Estimated by a model fitted to DFT

| crystal | method | work per unit area to separate the interface into two free surfaces [J/m²] |
|---|---|---|
| cubic Cu3Au(100)/Pu2C3-type Y2C3(100) interface | ML-r²SCAN+rVV10 | 2.16 |
| NaCl-type InTe(100)/tetragonal MoO2(001) interface | ML-r²SCAN+rVV10 | 0.93 |